Neural-network predictions for materials that may not exist (not first-principles results).

formula & space group & case & theory & electron work function [eV] \\
\hline
VPd$_3$Pt$_4$ & I4/mmm, No. 139 & (114) surface & ML-r²SCAN & 5.25 \\
ordered Ti$_{0.2}$Zr$_{0.8}$N & I4/m, No. 87 & (100) surface & ML-r²SCAN & 2.43 \\
LaCuAl & P21/c & (100) surface & ML-GGA-PBEsol & 2.75 \\
MnAg$_3$Pt$_2$O$_9$ & P3m1, No. 156 & (0001) surface & ML-r²SCAN & 5.70 \\